formula	method	remark	electron barrier from the first layer into the second [eV]
junction between Ag₀.₅K₀.₅NbO₃ and Na₀.₅K₀.₅SbO₃ on a (001) BiAl₀.₂₅Sc₀.₇₅O₃ substrate	an ML model of a dielectric-dependent hybrid with spin–orbit coupling	this method failed a lab check	-1.2
PbZr0.75Ti0.25O3/BaHf0.25Sn0.75O3 on Ba0.5Pb0.5Zr0.5Ti0.5O3(001)	an ML model of a dielectric-dependent hybrid with spin–orbit coupling	this method failed a lab check	0.1
junction between NaSbO₃ and LaY₀.₂₅Sc₀.₇₅O₃ on a (001) Ca₀.₅Pb₀.₅Sn₀.₅Ti₀.₅O₃ substrate	an ML model of a dielectric-dependent hybrid with spin–orbit coupling	this method failed a lab check	3.8
junction between YInO₃ and Sr₀.₅Ba₀.₅ZrO₃ on a (001) SrZrO₃ substrate	an ML model of a dielectric-dependent hybrid with spin–orbit coupling	this method failed a lab check	0.3
junction between β-Al₀.₅In₀.₂₅Ga₁.₂₅O₃ and β-Ga₀.₇₅Al₁.₂₅O₃ on a (001) β-Al₀.₇₅In₀.₂₅GaO₃ substrate	an ML model of a dielectric-dependent hybrid with spin–orbit coupling	this method failed a lab check	0.9
junction between KNb₀.₇₅Ta₀.₂₅O₃ and LaAlO₃ on a (001) Ba₀.₅Pb₀.₅Hf₀.₂₅Sn₀.₇₅O₃ substrate	an ML model of a dielectric-dependent hybrid with spin–orbit coupling	this method failed a lab check	2.0
junction between LaGaO₃ and Pb₀.₅Ba₀.₅TiO₃ on a (001) SrZr₀.₂₅Ti₀.₇₅O₃ substrate	an ML model of a dielectric-dependent hybrid with spin–orbit coupling	this method failed a lab check	-2.2
junction between β-Ga₀.₇₅Al₁.₂₅O₃ and β-Al₀.₅In₀.₂₅Ga₁.₂₅O₃ on a (010) β-Al₀.₂₅Ga₁.₇₅O₃ substrate	an ML model of a dielectric-dependent hybrid with spin–orbit coupling	this method failed a lab check	-1.1